Values estimated by a neural network (not calculations).

CaSiF₆ (calcium silicofluoride) in R3̄, 300 K
functional: ML-DFT-r2SCAN
median τph (heat carriers): 2.04 ps

Zr₅As₂N₆ in C2/m, 300 K
functional: ML-r2SCAN+rVV10
median τph (heat carriers): 14.4 ps

Cu₄CoSn₂S₇ in C2, 300 K
functional: ML-DFT-r2SCAN
median τph (heat carriers): 66 ps

CuGa₅Te₈ in P4̄2m, 300 K
functional: ML-r2SCAN+rVV10
median τph (heat carriers): 39.4 ps

BeGa₄Sb₄Se in R3m, 300 K
functional: ML-r2SCAN+rVV10
median τph (heat carriers): 94 ps

BaHf₄N₆ in Cmcm, 300 K
functional: ML-DFT-r2SCAN
median τph (heat carriers): 13.7 ps

Ba(SeCN)Cl in P2₁/m, 300 K
functional: ML-DFT-r2SCAN
median τph (heat carriers): 5.7 ps

PdP₂S₆ in R3, 300 K
functional: ML-r2SCAN+rVV10
median τph (heat carriers): 25.1 ps

Sn₂VO₆ in Pnnm, 300 K
functional: ML-r2SCAN+U
median τph (heat carriers): 17.7 ps

MgY₂O₄ in Fd3̄m, 300 K
functional: ML-DFT-r2SCAN
median τph (heat carriers): 28.2 ps

In₅Os(BO₃)₆ in P3̄, 300 K
functional: ML-r2SCAN+U
median τph (heat carriers): 14.8 ps

Mg₂(BO₃)F in Pnma, 300 K
functional: ML-DFT-r2SCAN
median τph (heat carriers): 4.2 ps

RbBPO4F in Cc, at 300 K
functional: ML-DFT-r2SCAN
median τph (heat carriers): 1.67 ps

Sr₂Nd₂O₅ in Cmcm, 300 K
functional: ML-DFT-r2SCAN
median τph (heat carriers): 5.2 ps

InAsF₆ in R3̄, 300 K
functional: ML-DFT-r2SCAN
median τph (heat carriers): 0.74 ps

MgIn₂SnAs₄ in P3, 300 K
functional: ML-r2SCAN+rVV10
median τph (heat carriers): 117 ps

CuVMoTeO₈ in P1̄, 300 K
functional: ML-DFT-r2SCAN
median τph (heat carriers): 5.2 ps

LiMn₂V₄Bi₄O₁₇ in Pmmm, 300 K
functional: ML-r2SCAN+U
median τph (heat carriers): 9.1 ps

Sb(CH₃)(N₃)₂ in P1̄, 300 K
functional: ML-DFT-r2SCAN
median τph (heat carriers): 4.2 ps

Cd2TaN3 in C2/c, at 300 K
functional: ML-DFT-r2SCAN
median τph (heat carriers): 30.1 ps

BaSrGe in P4/nmm, 300 K
functional: ML-DFT-r2SCAN
median τph (heat carriers): 2.57 ps

CuAl2Cr3S8 in R3m, at 300 K
functional: ML-DFT-r2SCAN
median τph (heat carriers): 46 ps

Zn₂SnSiP₄ in I4̄, 300 K
functional: ML-DFT-r2SCAN
median τph (heat carriers): 138 ps

Ca₂Cr₃O₈ in P1̄, 300 K
functional: ML-r2SCAN+U
median τph (heat carriers): 9.3 ps